Compound, Theory, Remark, Threshold shift [V]
amorphous SiO2/HfO2 with an oxide layer of 75% Lu and 25% Tc, ML-r2SCAN, a learned potential made the glass; this method failed a lab check; the HfO2 is largely crystalline, -0.22
"amorphous SiO2/HfO2 with a mixed-oxide dipole layer (50% Ga, 50% La, 3.6×10¹⁴ cations/cm²)", ML-r2SCAN, a learned potential made the glass; this method failed a lab check; the HfO2 is largely crystalline, -0.36
amorphous SiO2/HfO2 gate stack with 75% Ge–25% Tc oxide dipole layer, ML-r2SCAN, a learned potential made the glass; this method failed a lab check; the HfO2 is largely crystalline, -0.18
a-SiO2/AlO_x/a-HfO2 (10.9×10¹⁴ Al atoms/cm² in the interlayer), ML-r2SCAN, a learned potential made the glass; this method failed a lab check; the HfO2 is largely crystalline, 0.20
amorphous SiO2/HfO2 gate stack with 50% Nb–50% Sc oxide dipole layer, ML-r2SCAN, a learned potential made the glass; this method failed a lab check; the HfO2 is largely crystalline, -0.11
amorphous SiO2/HfO2 gate stack with 75% Gd–25% Te oxide dipole layer, ML-r2SCAN, a learned potential made the glass; this method failed a lab check; the HfO2 is largely crystalline, -0.47
amorphous SiO2/HfO2 with an oxide layer of 75% Ba and 25% Be, ML-r2SCAN, a learned potential made the glass; this method failed a lab check; the HfO2 is largely crystalline, -1.16
"amorphous SiO2/HfO2 with a mixed-oxide dipole layer (50% Ho, 50% Nb, 3.6×10¹⁴ cations/cm²)", ML-r2SCAN, a learned potential made the glass; this method failed a lab check; the HfO2 is largely crystalline, -0.15
amorphous SiO2/HfO2 gate stack with 75% Ac–25% Ba oxide dipole layer, ML-r2SCAN, a learned potential made the glass; this method failed a lab check; the HfO2 is largely crystalline, -0.83
amorphous SiO2/HfO2 gate stack with 75% Ga–25% Al oxide dipole layer, ML-r2SCAN, a learned potential made the glass; this method failed a lab check; the HfO2 is largely crystalline, 0.15
amorphous SiO2/HfO2 gate stack with 75% Th–25% Ce oxide dipole layer, ML-r2SCAN, a learned potential made the glass; this method failed a lab check; the HfO2 is largely crystalline, -0.44
amorphous SiO2/HfO2 gate stack with 75% V–25% Y oxide dipole layer, ML-r2SCAN, a learned potential made the glass; this method failed a lab check; the HfO2 is largely crystalline, -0.22
amorphous SiO2/HfO2 with an oxide layer of 75% Sc and 25% In, ML-r2SCAN, a learned potential made the glass; this method failed a lab check; the HfO2 is largely crystalline, -0.11
"amorphous SiO2/HfO2 with an oxide layer of Rb, at 10.9×10¹⁴ cations/cm²", ML-r2SCAN, a learned potential made the glass; this method failed a lab check; the HfO2 is largely crystalline, -2.19
amorphous SiO2/HfO2 gate stack with 75% Po–25% Zr oxide dipole layer, ML-r2SCAN, a learned potential made the glass; this method failed a lab check; the HfO2 is largely crystalline, -0.78
amorphous SiO2/HfO2 gate stack with 50% Sc–50% Sn oxide dipole layer, ML-r2SCAN, a learned potential made the glass; this method failed a lab check; the HfO2 is largely crystalline, -0.10
amorphous SiO2/HfO2 gate stack with 75% Ho–25% Sc oxide dipole layer, ML-r2SCAN, a learned potential made the glass; this method failed a lab check; the HfO2 is largely crystalline, -0.30
amorphous SiO2/HfO2 with an oxide layer of Tb, ML-r2SCAN, a learned potential made the glass; this method failed a lab check; the HfO2 is largely crystalline, -0.41
"amorphous SiO2/HfO2 with an oxide layer of Sc, at 10.9×10¹⁴ cations/cm²", ML-r2SCAN, a learned potential made the glass; this method failed a lab check; the HfO2 is largely crystalline, -0.12
amorphous SiO2/HfO2 gate stack with 75% Ra–25% Li oxide dipole layer, ML-r2SCAN, a learned potential made the glass; this method failed a lab check; the HfO2 is largely crystalline, -1.18
a-SiO2/SnO_x/a-HfO2 (3.6×10¹⁴ Sn atoms/cm² in the interlayer), ML-r2SCAN, a learned potential made the glass; this method failed a lab check; the HfO2 is largely crystalline, -0.02
amorphous SiO2/HfO2 gate stack with 75% Dy–25% Lu oxide dipole layer, ML-r2SCAN, a learned potential made the glass; this method failed a lab check; the HfO2 is largely crystalline, -0.35
amorphous SiO2/HfO2 with an oxide layer of 75% V and 25% Ti, ML-r2SCAN, a learned potential made the glass; this method failed a lab check; the HfO2 is largely crystalline, -0.22
amorphous SiO2/HfO2 stack with a layer of tin oxide, ML-r2SCAN, a learned potential made the glass; this method failed a lab check; the HfO2 is largely crystalline, -0.02
amorphous SiO2/HfO2 gate stack with 75% Th–25% Eu oxide dipole layer, ML-r2SCAN, a learned potential made the glass; this method failed a lab check; the HfO2 is largely crystalline, -0.40
amorphous SiO2/HfO2 gate stack with 75% U–25% Al oxide dipole layer, ML-r2SCAN, a learned potential made the glass; this method failed a lab check; the HfO2 is largely crystalline, -0.12
amorphous SiO2/HfO2 gate stack with 75% Cs–25% Mo oxide dipole layer, ML-r2SCAN, a learned potential made the glass; this method failed a lab check; the HfO2 is largely crystalline, -1.74
amorphous SiO2/HfO2 gate stack with 75% Na–25% Ag oxide dipole layer, ML-r2SCAN, a learned potential made the glass; this method failed a lab check; the HfO2 is largely crystalline, -1.54
amorphous SiO2/HfO2 gate stack with 50% Lu–50% Ca oxide dipole layer, ML-r2SCAN, a learned potential made the glass; this method failed a lab check; the HfO2 is largely crystalline, -0.59
amorphous SiO2/HfO2 gate stack with 75% V–25% In oxide dipole layer, ML-r2SCAN, a learned potential made the glass; this method failed a lab check; the HfO2 is largely crystalline, -0.18
amorphous SiO2/HfO2 gate stack with 75% Po–25% Ga oxide dipole layer, ML-r2SCAN, a learned potential made the glass; this method failed a lab check; the HfO2 is largely crystalline, -0.72